Estimates for ideal, clean interfaces

| compound | functional | remark | work of separation [J/m²] |
|---|---|---|---|
| orthorhombic CaZrO3 (100)/tetragonal CuBSe2 (101) interface | ML-r2SCAN+rVV10 | - | 1.07 |
| cubic Fe (110)/A15 Nb3Te (111) interface | ML-r2SCAN+rVV10 | - | 3.77 |
| Os (0001)/N-ended tungsten carbide-structured TaN (10−12) | ML-r2SCAN+rVV10 | this method has passed no lab check, and failed one on pairs that react | 3.13 |
| CoAl(110) on SnO2(110) (rutile structure) | ML-r2SCAN+rVV10 | this method failed a lab check: a work of adhesion's change between two substrates | 2.15 |
| hexagonal MnAs (10-10)/cubic CaS (100) interface | ML-r2SCAN+rVV10 | this method failed a lab check: work of separation | 0.46 |
| tetragonal NbTe4 (111)/cubic VH2 (110) interface | ML-r2SCAN+rVV10 | - | 1.28 |
| orthorhombic Ag3PS4 (100)/B1 MgO (100) interface | ML-r2SCAN+rVV10 | - | 0.57 |
| orthorhombic TlF3 (101)/rhombohedral RbTmO2 (10-14) interface | ML-r2SCAN+rVV10 | - | 1.51 |
| cubic HfRu (110)/orthorhombic Nb2B3 (010) interface | ML-r2SCAN+rVV10 | - | 4.45 |
| tetragonal AgTcO4 (112)/trigonal CaI2 (0001) interface | ML-r2SCAN+rVV10 | - | 0.22 |
| cubic FeNi3 (100)/tetragonal Nb5Ge3 (110) interface | ML-r2SCAN+rVV10 | - | 4.84 |
| rhombohedral AlF3 (10-11)/hexagonal BaAgSb (0001) interface | ML-r2SCAN+rVV10 | - | 0.55 |
| cubic Si (100)/orthorhombic BaZnF4 (110) interface | ML-r2SCAN+rVV10 | - | 1.25 |
| Pm-3m Ni3Si(110) on Pm-3m MgAg(110) | ML-r2SCAN+rVV10 | - | 3.38 |
| α-Al (110)/orthorhombic perovskite NdScO3 (100) interface | ML-r2SCAN+rVV10 | this method failed a lab check: work of separation | 1.69 |
| hexagonal Ti2AlC (0001)/TaN (10-11) [P-62m] interface | ML-r2SCAN+rVV10 | - | 4.31 |